{"formula": "NbHf2Sn", "sg": "Ama2", "xc": "ML-DFT-r2SCAN", "rms Fermi velocity [×10⁵ m/s]": 2.8}
{"formula": "Lu2MgNi3As4", "sg": "Pnnm", "xc": "ML-DFT-r2SCAN", "colour CIELAB (L*)": 73}
{"formula": "PdRu5S4O4", "sg": "Pm", "xc": "ML-DFT-r2SCAN", "elastic constant (C12) [GPa]": 98}
{"formula": "Ag2Te3", "sg": "Fdd2", "xc": "ML-DFT-HSE06", "estimated band gap with spin-orbit coupling [eV]": 0.1}
{"formula": "Ni2ThSi8O20", "sg": "I422", "case": "T/K = 300", "xc": "ML-DFT-r2SCAN", "lattice thermal conductivity in 100 nm grains [W/(m K)]": 1.6}
{"formula": "ordered In0.5Ga0.5O", "sg": "P-4", "xc": "ML-DFT-r2SCAN", "hole mass (along c) [m_e]": 1.0}
{"formula": "Ca3Ni3Sn2", "sg": "Pnma", "xc": "ML-DFT-r2SCAN", "interband ε2 (0.5 eV)": 57}
{"formula": "CuSnIrS4", "sg": "Cccm", "case": "T/K = 300", "xc": "ML-DFT-r2SCAN", "lattice thermal conductivity in 100 nm grains [W/(m K)]": 4.1}